Estimates, from a fitted model

# ML-estimated forbidden gap [electron-volts]; ML-estimated volume per atom [Å³]; ML-estimated heat of formation [eV/atom]; ML-estimated dielectric constant; ML-estimated Debye θ [kelvins]
S2TbTl: 1.98 26.0 -1.7 23 209
Ge2K3Sb3Te13 (P-62m): 0.73 34.8 -0.35 25 138
Cl4F2K2Zr: 4.93 24.1 -2.7 9 226
BKNi2S4: 1.27 19.00 -0.70 10 271
GePdSe4Zn: 1.37 23.6 -0.50 12 220
CoMg2O3 (Cm): 3.40 9.60 -2.5 11 703
NiSiS2.99Se0.01: 1.46 18.32 -0.69 9 300
BiCsGe2Pb4S10: 1.57 26.9 -0.56 38 182